Estimates, from a fitted model

For each compound: ML-estimated E_g [eV]; ML-estimated formation energy [eV per atom]
Zn2WO4: 1.91 -1.9
Ge6H12Ni6O24: 4.07 -1.5
KGdTe1.98S0.02: 2.26 -1.6
B2Cu3O12PbPd3: 0.98 -1.2
Cs2EuGeS6Zr: 1.94 -1.6
ytterbium gadolinium vanadium oxide YbGdV2O8: 3.56 -3.1
potassium ytterbium bromide K3Yb2Br9: 3.15 -2.1
indium calcium oxide InCaO3: 3.79 -2.4